Machine-learning estimates, not calculations

[estimated r2SCAN+rVV10] GeTe(11-20) [R3m]/CaWO4(101) [I41/a] interface: ideal work of separation = 0.42 J/m^2
[estimated r2SCAN+rVV10] Na2S5(110) [Pnma]/CaZrO3(010) [Pnma] interface: ideal work of separation = 0.66 J/m^2
[estimated r2SCAN+rVV10] ZrGe2(010) [Cmcm]/PtP2(100) [Pa-3] interface (remark: this method failed a lab check: work of separation): ideal work of separation = 2.54 J/m^2
[estimated r2SCAN+rVV10] Fe4N(100) [Pm-3m]/BaSiN2(010) [Cmce] interface (remark: this method failed a lab check: work of separation): ideal work of separation = 0.54 J/m^2
[estimated r2SCAN+rVV10] Ir2Si(100) [Pnma]/SnTe(100) [Fm-3m] interface (remark: this method failed a lab check: work of separation): ideal work of separation = 2.4 J/m^2
[estimated r2SCAN+rVV10] interface between Al(111) and B-terminated CuAl2-type W2B(001) (remark: this method has passed no lab check, and failed one on pairs that react): ideal work of separation = 2.97 J/m^2
[estimated r2SCAN+rVV10] Mg(10-10) [P63/mmc]/CrBr3(0001) [R-3] interface (remark: this method failed a lab check: work of separation): ideal work of separation = 0.27 J/m^2
[estimated r2SCAN+rVV10] Pm-3m YbPd(111) on C2/c Nb2O5(100) (remark: this method failed a lab check: work of separation): ideal work of separation = 1.55 J/m^2